Estimated by a model fitted to DFT

1. tetragonal CuGaS2(110)/hexagonal BN(0001): estimated r²SCAN+rVV10 work of separation 0.26 J/m²
2. Pm-3m ScPd3(110) on R-3m SrCN2(11-20): estimated r²SCAN+rVV10 (remark: this method failed a lab check: work of separation) work of separation 1.18 J/m²
3. orthorhombic SrHfO3(010)/cubic CsPbCl3(100): estimated r²SCAN+rVV10 work of separation 1.14 J/m²
4. orthorhombic Nb3B4(001)/cubic SrSe(100): estimated r²SCAN+rVV10 (remark: this method failed a lab check: work of separation) work of separation 1.12 J/m²
5. tetragonal TlInSe2(110)/rhombohedral AgScO2(01-12): estimated r²SCAN+rVV10 work of separation 0.75 J/m²
6. B1 ThSe(100)/delafossite PtCoO2(01-12): estimated r²SCAN+rVV10 work of separation 3.21 J/m²
7. tetragonal Zr2Ni(101)/hexagonal ZrNi3(10-10): estimated r²SCAN+rVV10 work of separation 4.12 J/m²
8. hexagonal Mg(0001)/cubic GaSb(110): estimated r²SCAN+rVV10 (remark: this method failed a lab check: work of separation) work of separation 0.95 J/m²